Properties predicted by machine learning for materials that may not exist (not calculations).

Rb2LiVSi2 (P-4m2, tetragonal); ML-LAK; estimated band gap Eg 0.2 eV
Sr3Si3Ge3N10 (Pnc2); ML-r²SCAN; estimated band gap Eg 3.3 eV
O3Se4 (P-3m1); ML-r²SCAN+rVV10; estimated band gap Eg 0.2 eV
Na3YMn3O3(AsO4)3 (P63/m); ML-r²SCAN+U; estimated band gap Eg 1.6 eV
Ba3Al3N5 (P-1, triclinic); ML-r²SCAN+rVV10; estimated band gap Eg 2.2 eV
TiAg12PAu4 (I4/m, tetragonal); ML-r²SCAN+rVV10; estimated band gap Eg 0.0 eV
AgThNSe (P4/nmm, tetragonal); ML-r²SCAN; estimated band gap Eg 1.5 eV
NaTaWS4 (Pmmn); ML-r²SCAN+rVV10; estimated band gap Eg 1.2 eV
Y2CSn (P63/mmc, hexagonal); ML-r²SCAN; estimated band gap Eg 0.0 eV
Co3Ag4SF8 (Pnma); ML-r²SCAN+U; estimated band gap Eg 1.4 eV
Be24GaAl15N32 (P1, triclinic); ML-r²SCANh; estimated band gap Eg 5.9 eV
ZnPt6In (Fm-3m); ML-r²SCAN; estimated band gap Eg 0.0 eV